Estimates from a network trained on simulations for known or invented materials (not simulated directly)

ML-r2SCAN+rVV10 predicts that HfFeP [P$\bar{6}$2m, #189] (remark: without LO-TO splitting) has a highest phonon wavenumber at q = 0 (without LO–TO splitting) of 380 cm-1. ML-r2SCAN+rVV10 gives C$_{2}$H$_{10}$F$_{10}$N$_{2}$Nb$_{2}$ [C2/c, #15] (remark: without LO-TO splitting) a highest phonon wavenumber at q = 0 (without LO–TO splitting) of 3589 cm-1. ML-HSE predicts that ScMoSbO$_{6}$ [Cc, #9] (remark: without LO-TO splitting) has a highest phonon wavenumber at q = 0 (without LO–TO splitting) of 854 cm-1. ML-r²SCAN predicts that YCuS$_{2}$ [P2$_{1}$2$_{1}$2$_{1}$, #19] (remark: without LO-TO splitting) has a highest phonon wavenumber at q = 0 (without LO–TO splitting) of 350 cm-1. ML-PBEsol+U predicts that MnPO$_{3}$ [R$\bar{3}$, #148] (remark: without LO-TO splitting) has a highest phonon wavenumber at q = 0 (without LO–TO splitting) of 1072 cm-1. ML-r2SCAN+rVV10 predicts that CaPa2S6 [P-31m] (remark: without LO-TO splitting) has a highest phonon wavenumber at q = 0 (without LO–TO splitting) of 341 cm-1. ML-r²SCAN gives BaZn2(GdO3)2 [P-1] (remark: without LO-TO splitting) a highest phonon wavenumber at q = 0 (without LO–TO splitting) of 630 cm-1. ML-r2SCAN+rVV10 gives CsY$_{7}$Pt$_{6}$S$_{2}$ [Amm2, #38] (remark: without LO-TO splitting) a highest phonon wavenumber at q = 0 (without LO–TO splitting) of 265 cm-1. ML-r2SCAN+rVV10 predicts that Ag$_{2}$BeGeS$_{4}$ [I$\bar{4}$2m, #121] (remark: without LO-TO splitting) has a highest phonon wavenumber at q = 0 (without LO–TO splitting) of 516 cm-1. ML-r²SCAN predicts that MgZn$_{6}$Fe$_{2}$S$_{9}$ [R3m, #160] (remark: without LO-TO splitting) has a highest phonon wavenumber at q = 0 (without LO–TO splitting) of 375 cm-1. ML-HSE predicts that Sr2CeMnO6 [P21/c] (remark: without LO-TO splitting) has a highest phonon wavenumber at q = 0 (without LO–TO splitting) of 742 cm-1. ML-r²SCAN predicts that SrRuO$_{3}$(O$_{2}$) [P2$_{1}$/m, #11] (remark: without LO-TO splitting) has a highest phonon wavenumber at q = 0 (without LO–TO splitting) of 913 cm-1. ML-r²SCAN gives La$_{4}$InBO$_{9}$ [P$\bar{6}$2m, #189] (remark: without LO-TO splitting) a highest phonon wavenumber at q = 0 (without LO–TO splitting) of 1031 cm-1. ML-r²SCAN gives CuAlSi$_{2}$As$_{4}$ [P1, #1] (remark: without LO-TO splitting) a highest phonon wavenumber at q = 0 (without LO–TO splitting) of 427 cm-1. ML-r2SCAN+rVV10 gives Sc3Ge2SbTe8 [Cm] (remark: without LO-TO splitting) a highest phonon wavenumber at q = 0 (without LO–TO splitting) of 239 cm-1. ML-r²SCAN gives Cr$_{3}$Fe$_{3}$Ni$_{2}$Pb$_{2}$ [I4/mmm, #139] (remark: without LO-TO splitting) a highest phonon wavenumber at q = 0 (without LO–TO splitting) of 272 cm-1. ML-r²SCAN gives PrNdF$_{6}$ [P321, #150] (remark: without LO-TO splitting) a highest phonon wavenumber at q = 0 (without LO–TO splitting) of 455 cm-1. ML-r²SCAN gives Ba8ZrTi7N16 [P21212] (remark: without LO-TO splitting) a highest phonon wavenumber at q = 0 (without LO–TO splitting) of 845 cm-1. ML-r²SCAN predicts that Gd$_{2}$HfO$_{5}$ [C2/c, #15] (remark: without LO-TO splitting) has a highest phonon wavenumber at q = 0 (without LO–TO splitting) of 739 cm-1. ML-r²SCAN gives RaGe2O5 [C2/c] (remark: without LO-TO splitting) a highest phonon wavenumber at q = 0 (without LO–TO splitting) of 880 cm-1. ML-r2SCAN+rVV10 gives Tl3TaSe4 [I-43m] (remark: without LO-TO splitting) a highest phonon wavenumber at q = 0 (without LO–TO splitting) of 276 cm-1. ML-r²SCAN gives CaVO3F [Pnma] (remark: without LO-TO splitting) a highest phonon wavenumber at q = 0 (without LO–TO splitting) of 986 cm-1. ML-PBEsol+U predicts that LiEuPS4 [Ama2] (remark: without LO-TO splitting) has a highest phonon wavenumber at q = 0 (without LO–TO splitting) of 572 cm-1. ML-r²SCAN gives Ca$_{3}$Mg$_{8}$CuW$_{4}$O$_{24}$ [R$\bar{3}$, #148] (remark: without LO-TO splitting) a highest phonon wavenumber at q = 0 (without LO–TO splitting) of 851 cm-1.